Wherever a method is named below, the value is a machine-learned estimate of what it would give, not a calculation or measurement. Some random noise has been added.

Our ML-estimated r2SCAN+rVV10 estimate of the relaxed separation energy per unit area for the Be(0001)-on-B-terminated aluminium diboride-type TaB2(0001) interface carrying sulfur at 6.9 atoms per nm² (remark: this method has passed no lab check, and failed one on pairs that react) is 0.83 J/m^2.
The ML-estimated HSE result for the E_bind (neutral defects, > 0 is attractive) of a defect pair of a substitutional tungsten impurity at the hafnium site and an interstitial silver atom (W_Hf–Ag_i) in hafnium oxide (Pca2_1) is 3.9 eV.
Question: For an interstitial nickel atom in the interfacial region of Li/SiGe(110) (remark: an idealized interface), what is the interfacial segregation energy in ML-estimated r²SCAN? Answer: -0.86 eV.
If you need the binding energy Eb (neutral pair from neutral constituents, positive = bound) for the Cu-S pair (Cu_i–S_i) in diamond cubic Si, ML-estimated HSE gives 0.57 eV.
The ML-estimated r²SCAN relaxed work of adhesion for an interface holding 3/4 ML of carbon between Rh(001) and B-terminated aluminium diboride-type NbB2(0001) (remark: not checked against measurements) is 1.3 J/m^2.
Within ML-estimated r²SCAN, the bulk-to-interface segregation energy for an extra tungsten atom between lattice sites placed at the LaPt2-on-Ge(111) interface (remark: an idealized interface) comes to about -3.0 eV.
Our ML-estimated HSE estimate of the pairing energy (positive = bound) for neutral pair from neutral constituents for substitutional Zr complexed with substitutional Ta in Si is 2.83 eV.
This section concerns beryllium at a site normally held by Si at the interface between CoSi2 and SiGe(100) (remark: an idealized interface), whose bulk-to-interface segregation energy in ML-estimated r²SCAN is about -0.37 eV.
According to ML-estimated HSE, the neutral-state binding energy for the nearest-neighbour configuration of the niobium adatom and the phosphorus-on-Mo substitution in single-layer MoTe2 equals about 3.7 eV.
Using ML-estimated HSE, we find that the total binding energy (energy released on assembling the neutral cluster from isolated neutral defects) for the N2SV cluster in diamond cubic Si is 7.6 eV.
The pairing energy (positive if bound) for neutral pair from neutral constituents for a pair made of a copper substitutional on tin and a ruthenium substitutional on tin in rutile stannic oxide (P4_2/mnm), according to ML-estimated HSE, is about 0.88 eV.
